ML estimates (not simulated directly)

Formula  Space group  Method  Remark  Result
Ho3Er3Cu2SiGeS14  P-1  ML-r²SCAN and HSE06  -  static k value 14.3
Nd14O20Se  I-43m  ML-r²SCAN+U  without LO-TO splitting  highest Γ-point phonon frequency 571 cm-1